Estimates, from a fitted model

# ML-estimated highest zone-center phonon frequency [cm-1]; ML-estimated bulk modulus [gigapascals]; ML-estimated Debye temperature θ_D [kelvins]; ML-estimated formation enthalpy [eV per atom]
ScH4OF5 | 2370 22.0 354 -2.4
C3SF2 | 1628 9.6 205 -0.51
Ti3N2 | 602 224 656 -1.6
S0.998Fe0.002O2 | 1307 7.5 190 -1.1
HgCo2 | 243 130 241 0.20
Mg2GaNO5 | 1212 94 523 -2.1
Na9SrAl4SnH19 | 1449 25.5 401 -0.24
Sr(IrIn)2 | 214 100 198 -0.37
Te5Cd2P2S | 471 29.1 156 -0.24
NdGa3B4S12 (R32, no. 155) | 902 46.3 304 -0.9
Pb2TeSe3 | 208 42.7 154 -0.32
Ca4Ta2Se9 | 277 40.4 212 -1.5
Mn0.71Fe0.29CO3 (R-3c, no. 167) | 1462 110 500 -1.7
FeSb2S6 | 401 37.1 258 -0.30
Nd2S2O7 | 1041 87 387 -2.7
Ta2WC6O11 | 1858 27.9 257 -1.5
Zn3Au2F12 | 624 39.2 256 -1.8
Ba2Ta2VBiO11 | 925 98 331 -2.8
Ti2Sr2BaH14 | 1603 41.7 383 -0.46
As0.29Si0.71 | 501 65 432 -0.06
Tl2PtBr4 (P4/mmm, no. 123) | 210 14.3 107 -0.73
Os5As2O19 | 920 122 363 -1.1
EuO7.2B4.8 | 1422 127 658 -2.8
Cs2NaY0.99Eu0.01Cl6 | 280 20.6 198 -2.5
Ba3Ga3H21Al2 | 1840 25.7 326 -0.26
Be(SrN)2 | 1113 73 354 -0.9
Be2CoH6 | 2188 74 642 -0.05
Ba2LiClO6 (P2_1/c, no. 14) | 857 71 350 -1.9
NaAg3(IrO3)2 | 668 121 245 -0.74
Fe2PtCl8 | 404 16.8 177 -0.9
Rb0.41K1.59SeCl6 (Fm-3m, no. 225) | 322 16.0 182 -1.2
SrSi4O9 | 1141 126 633 -3.2